Estimated by a model fitted to DFT

Co2Si-type dinickel germanide (100) on a face-centered cubic lead(100) substrate / ML-predicted r²SCAN+rVV10 / work of separation 1.7 J/m²
body-centered cubic tungsten(110) on a hexagonal YCu5(11-21) substrate / ML-predicted r²SCAN+rVV10 / work of separation 3.8 J/m²